Neural-network predictions for known or invented materials (not calculations).

- amorphous Hf36Se49In15: ML-r²SCAN+rVV10 (remark: a learned potential made the glass) mean bond length 2.72 Å
- non-crystalline (WO3)0.63(MgO)0.37: ML-r²SCAN+rVV10 (remark: a learned potential made the glass) mean bond length 1.91 Å